Calculated results with some random noise added

We ran approximate HSE06 on the magnesium-vacancy pair (MgSi–VN) in beta-trisilicon tetranitride and found that its E_bind (Mg_Si⁰ + V_N⁺ -> (Mg_Si-V_N)⁺, positive means attraction) is 3.59 eV.
We ran approximate HSE06 on the boron-carbon pair (BSi–CSi) in 3C-carborundum (space group F-43m) and found that its E_bind (Fermi level at the conduction band minimum, positive means attraction) is -0.21 eV.
We ran approximate r2SCAN on copper hopping between interstitial positions in scandium(III) oxide (space group Ia-3) (bixbyite, +1 charge state) and found that its 3D migration barrier is 0.12 eV.
When lanthanum hopping between interstitial positions in boron nitride (space group P6_3/mmc) (hexagonal, +3 charge state) is calculated with approximate HSE06, the migration barrier in the (0 0 1) plane is 0.3 eV.
We ran approximate HSE06 on the carbon-copper pair (C_Si–Cu_i) in diamond cubic elemental silicon (remark: C_Si–Cu_i(0) is lower with its parts further apart) and found that its E_bind (neutral defects, positive means attraction) is -0.32 eV.
When the silicon-vacancy pair (SiIn–VIn) in bixbyite indium sesquioxide (space group Ia-3) is calculated with approximate HSE06 (remark: the host may rearrange around Si_In–v_In(+1)), the (+/2-) charge transition level above the VBM is 1.68 eV.
When C on O's site next to C on O's site in monoclinic HfO2 (space group P21/c) is calculated with approximate HSE06 (remark: a level of C_O–C_O may be missing), the (2+/+) charge transition level above the VBM is 3.57 eV.
When the carbon-hafnium pair (CO–HfAl) in alpha-aluminium oxide (space group R-3c) is calculated with approximate HSE06, the E_bind (C_O²⁻ + Hf_Al⁺ -> (C_O-Hf_Al)⁻, positive means attraction) is 1.88 eV.
We ran approximate HSE06 on the aluminum-vacancy pair (AlSi–VO) in zircon-type hafnium orthosilicate and found that its E_bind (Al_Si⁰ + V_O²⁺ -> (Al_Si-V_O)²⁺, positive means attraction) is 1.07 eV.
When the boron-vacancy pair (BBe–VBe) in bromellite (beryllia) is calculated with approximate HSE06, the (+/0) charge transition level above the VBM is 2.13 eV.
We ran approximate HSE06 on zirconium-site titanium (TiZr) in monoclinic zirconium oxide (space group P2_1/c) and found that its (-/2-) charge transition level above the VBM is 5.12 eV.
When Ga on As's site next to Mg on Ga's site in zinc-blende GaAs (space group F-43m) is calculated with approximate HSE06, the E_bind (Ga_As⁻ + Mg_Ga⁻ -> (Ga_As-Mg_Ga)²⁻, positive means attraction) is -0.46 eV.
When the nitrogen-silicon pair (NO–SiGa) in indium gallium zinc oxide (space group P2/m) (ordered alloy phase) is calculated with approximate HSE06, the E_bind (N_O⁰ + Si_Ga⁺ -> (N_O-Si_Ga)⁺, positive means attraction) is 0.13 eV.
When Cl on Te's site next to interstitial H in ZnTe (space group F-43m) is calculated with approximate HSE06, the E_bind (neutral defects, positive means attraction) is 2.2 eV.
We ran approximate HSE06 on the silicon-nitrogen pair (Si_Ga–N_i) in wurtzite gallium(III) nitride and found that its E_bind (Si_Ga⁺ + N_i⁰ -> (Si_Ga-N_i)⁺, positive means attraction) is 0.37 eV.
We ran approximate HSE06 on the fluorine-vacancy pair (FO–VO) in C-type yttrium(III) oxide (remark: at or just beyond a band edge in HSE06) and found that its (2-/3-) charge transition level above the VBM is 5.64 eV.